Estimated by a model fitted to DFT

1. hexagonal V2AlC(0001)/cubic SrZrO3(100) stack: ML-predicted r2SCAN+rVV10 (remark: this method failed a lab check: work of separation) work of separation 2 J/m²
2. hexagonal Ti5Si3(10-11)/cubic VTc(111) stack: ML-predicted r2SCAN+rVV10 work of separation 4.81 J/m²